# Estimates from a network trained on simulations (not first-principles results)

According to ML-r2SCAN + SOC, LiTlCaF6 (space group P-31c) has a SOC-induced conduction-band spin splitting of 0.0 meV.
At the ML-r2SCAN + SOC level, BaSrLi4Sn2Se4S4 (space group I-42m) shows a SOC-induced conduction-band spin splitting of 0.0 meV.
According to ML-r2SCAN + SOC, Sn2Ge4Te3Se2S (space group P21/m) has a SOC-induced conduction-band spin splitting of 0.0 meV.
According to ML-r2SCAN + SOC, C6H6BrN5 (space group P21) has a SOC-induced conduction-band spin splitting of 0.1 meV.
At the ML-r2SCAN + SOC level, InSI (space group Pnma) shows a SOC-induced conduction-band spin splitting of 0.0 meV.
At the ML-r2SCAN + SOC level, Rb4Ce3Tl4ReCl24 (space group P-31c) shows a SOC-induced conduction-band spin splitting of 0.0 meV.
According to ML-r2SCAN + SOC, Li6TeO6 (space group R-3) has a SOC-induced conduction-band spin splitting of 0.0 meV.
At the ML-r2SCAN + SOC level, Ba8Ra4Ge3Te10Se5 (space group I4) shows a SOC-induced conduction-band spin splitting of 0.0 meV.